compound, symmetry, functional, width of the largest phonon bandgap [1/cm]
AgFe3(SeO4)2(OH)6, "R-3m, #166", ML-r2SCAN+U, 2386